Estimates, from a fitted model

Columns: ML-estimated average atomic volume [Å³]; ML-estimated Debye temperature Θ_D [K]; ML-estimated total thermal conductivity [W m⁻¹ K⁻¹]; ML-estimated formation enthalpy [eV per atom]; ML-estimated bulk modulus B [GPa]
Rb$_3$(NH$_3$)$_4$F$_3$ | 11.90 282 1.40 -0.97 16
CuZrN$_2$ (R$\bar{3}$m) | 12.14 461 12.2 -0.95 180
Ba8ZrMn2N8 | 22.2 227 1.11 -0.96 54
VPRh | 13.10 458 8.3 -0.80 210
K4Mo5H4Te2O23 | 14.27 277 1.12 -1.79 32
Ho$_7$Te$_2$As$_2$ | 26.3 218 1.53 -1.27 66
Li$_2$CuBi (F$\bar{4}$3m) | 16.96 238 20.6 -0.37 48
AlBiOCl4 | 25.8 177 0.66 -1.70 19
Ag$_2$CdH$_4$(SO$_5$)$_2$ (P2$_1$/c) | 11.35 270 1.05 -1.20 42
P$_2$H$_{0.99}$I$_{0.01}$NF$_4$ (P2$_1$/c) | 14.91 200 1.59 -1.84 8
BeH$_5$N$_5$Cl$_3$ | 13.15 254 1.88 -0.30 11
Ag$_2$CS$_2$Br$_4$O$_4$F$_2$ | 20.7 135 0.56 -0.85 12
Cr$_2$AsClO$_4$ | 13.81 398 3.92 -1.84 66
BaZnP2SeO10 | 13.12 390 1.90 -2.24 59
Ba$_4$PClO$_8$ | 18.18 271 1.15 -2.76 62
Ba$_{21}$Mn$_8$Sn$_7$O$_{12}$ | 27.9 201 0.90 -1.67 44
Fe0.08Mn2.92RhN0.75 | 12.33 408 11.0 -0.37 150
Sr$_2$Zn$_4$CdGe$_3$ | 21.2 289 17.3 -0.37 55
Ce$_3$ZnSb$_5$ | 27.8 223 1.27 -0.99 66
CeV$_5$ (P6/mmm) | 17.11 262 8.6 0.04 100
Ti$_2$Cr$_2$Se$_2$O$_5$ (I4/mmm) | 13.23 400 3.07 -2.30 90
InGe$_3$Bi$_3$Se$_9$ | 26.6 183 0.55 -0.38 40
EuCu$_{10}$As$_6$ | 15.45 242 7.2 -0.25 90
Ba2BiBr7 | 35.1 140 0.294 -1.80 21
Cr(SeO$_4$)F | 12.59 433 3.69 -1.59 58
SmDySe$_3$ | 25.4 231 1.09 -2.12 70
BC$_9$Br$_4$O$_2$Cl$_3$F$_2$ | 18.54 162 1.28 -0.41 10
Re$_3$C$_{10}$N$_2$O$_{12}$ (P2$_1$/c) | 16.61 233 4.90 -0.76 22
BaTiTe$_3$ | 31.6 171 0.53 -1.26 34
SrLiGaAs2 (C2/m) | 22.5 305 2.94 -0.89 51
Pd2KOsO6 | 14.71 247 3.99 -1.06 49
SnSi$_2$C$_5$I$_6$O$_5$ | 27.5 148 1.62 -0.76 11